Estimates, from a fitted model

For each compound: ML-estimated elastic stiffness constant C44 [gigapascals]; ML-estimated volume per atom [Å³]; ML-estimated Young's modulus E [GPa]
V0.8Cr0.2 = 40.5 13.35 118
RbSr0.1Ca0.9F3 (Pm-3m, cubic) = 19.8 18.09 66
Mg0.99Mn0.01O2H2 (P-3m1) = 21.9 8.20 88
NiGe(GaO3)2 = 78 10.30 221
CaF3K = 20.5 16.75 70
Mo3Sb6.69Te0.31 = 68 22.2 150
Fe5Lu3O12 = 75 11.62 194
HfN0.816O0.384 (Fm-3m, cubic) = 116 11.55 336
Yb4Ge3 = 30.0 24.0 77
K3SnF7 (P4/mbm) = 12.6 16.51 34.9
Cu2.8492Ir0.1Al0.9088Be0.142 = 73 12.39 148
NaCaF3 = 27.1 13.81 78
MoFeHf (Im-3m) = 60 15.85 196
Sc0.4Mo0.6 = 43.2 18.09 143
GeIrAu2O7 = 46.9 12.16 136
Au2ScK = 16.8 23.9 51